Surrogate-model predictions

Crystal, Theory, Remark, Work per unit area to separate the interface into two free surfaces [J m⁻²]
Sr3Sn2O7 (100) with a Ba2Nb5O9 (001) overlayer, ML-estimated r2SCAN+rVV10, this method failed a lab check: work of separation, 2.42
trigonal GeO2 (10-10) with an ilmenite-type CaSnO3 (0001) overlayer, ML-estimated r2SCAN+rVV10, -, 1.53
CaMg2N2 (10-11) with a ScB2 (11-20) overlayer, ML-estimated r2SCAN+rVV10, this method failed a lab check: work of separation, 1.67
Cr3C (001) with a Ni3C (01-12) overlayer, ML-estimated r2SCAN+rVV10, -, 5.04
P4mm BaTiO3(100) on Pnma CaZrO3(010), ML-estimated r2SCAN+rVV10, -, 2.94
LaCuOS (001) with an Ag (100) overlayer, ML-estimated r2SCAN+rVV10, this method failed a lab check: work of separation, 1.69
Fd-3m LaMg2(111) on P6/mmm LaZn5(0001), ML-estimated r2SCAN+rVV10, -, 2.42
P-3m1 ZrTe2(0001) on Pnma LaYO3(110), ML-estimated r2SCAN+rVV10, this method failed a lab check: work of separation, 0.38
La2Sn2O7 (100) with an YRh2 (100) overlayer, ML-estimated r2SCAN+rVV10, this method failed a lab check: work of separation, 4.29
Pmmn Cu3Sn(100) on P63/mmc GaS(0001), ML-estimated r2SCAN+rVV10, this method failed a lab check: work of separation, 0.28
ZrRh3 (111) with a Ta3AlC2 (0001) overlayer, ML-estimated r2SCAN+rVV10, -, 5.35
CaO (100) with a SiS2 (110) overlayer, ML-estimated r2SCAN+rVV10, -, 0.24